Machine-learning estimates, not calculations

Crystal; Method; Remark; Result
AlTi₄N₃(0001)/LiO(0001); surrogate r2SCAN+rVV10; this method failed a lab check: work of separation; work of interfacial separation 11.1 J/m2
CoAl(110)/TiO₂(100) (P4₂/mnm); surrogate r2SCAN+rVV10; this method failed a lab check: work of separation; work of interfacial separation 1.3 J/m2
Y₂C(10-14)/Au(110); surrogate r2SCAN+rVV10; -; work of interfacial separation 3.2 J/m2
I-4 ZnAl2Te4(100) on Fm-3m SrF2(110); surrogate r2SCAN+rVV10; -; work of interfacial separation 0.2 J/m2
Ni(111)/VB(111) (CrB type) interface; surrogate r2SCAN+rVV10; this method has passed no lab check, and failed one on pairs that react; work of separation (WoS) 5 J/m2
PbI₂(0001)/cubic C(111); surrogate r2SCAN+rVV10; -; work of interfacial separation 0.5 J/m2
Nb₂AlC(0001)/Cr₃C₂(101); surrogate r2SCAN+rVV10; -; work of interfacial separation 5 J/m2
P-3m1 Sm2O2S(01-11) on R-3m SnSb2Te4(0001); surrogate r2SCAN+rVV10; -; work of interfacial separation 0.3 J/m2
V₃Ge(110)/NiSi₂(111); surrogate r2SCAN+rVV10; -; work of interfacial separation 4.5 J/m2
Ga₄GeO₈(20-1)/BaHI(001); surrogate r2SCAN+rVV10; -; work of interfacial separation 0.3 J/m2
Pnma Nb2C(100) on Pm-3m SrHg(100); surrogate r2SCAN+rVV10; -; work of interfacial separation 2.2 J/m2
P213 CoSi(110) on Fm-3m CdF2(110); surrogate r2SCAN+rVV10; this method failed a lab check: work of separation; work of interfacial separation 1 J/m2
Fe₂B(001)/GeAsSe(001); surrogate r2SCAN+rVV10; this method failed a lab check: work of separation; work of interfacial separation 1.4 J/m2
TiTe₂(0001)/ZnPdF₆(12-32); surrogate r2SCAN+rVV10; this method failed a lab check: work of separation; work of interfacial separation 0.5 J/m2
NbSe₃(001)/CdCN₂(01-12); surrogate r2SCAN+rVV10; this method failed a lab check: work of separation; work of interfacial separation 0.6 J/m2
Sc₃InN(100)/TiO₂(100) (P4₂/mnm); surrogate r2SCAN+rVV10; this method failed a lab check: work of separation; work of interfacial separation 2.3 J/m2
P-62m TaN(11-20) on P-31m Ta2N(11-2-1); surrogate r2SCAN+rVV10; -; work of interfacial separation 3.9 J/m2
PtCoO₂(0001)/Nb₃Si₂(110); surrogate r2SCAN+rVV10; -; work of interfacial separation 6.7 J/m2
NbGa₃(001)/PbTi₃O₇(001); surrogate r2SCAN+rVV10; this method failed a lab check: work of separation; work of interfacial separation 1.5 J/m2
Sb₂Te₂Se(0001)/SnS₂(0001); surrogate r2SCAN+rVV10; -; work of interfacial separation 0.2 J/m2
Cu₃Al(100)/Tm(10-10); surrogate r2SCAN+rVV10; -; work of interfacial separation 2.9 J/m2
HfIr₃(111)/PdTe₂(0001); surrogate r2SCAN+rVV10; -; work of interfacial separation 2.3 J/m2
I4/mcm Zr2Ni(101) on Fm-3m Ni(110); surrogate r2SCAN+rVV10; -; work of interfacial separation 4.6 J/m2
InP(110)/CuBr(110); surrogate r2SCAN+rVV10; -; work of interfacial separation 1.1 J/m2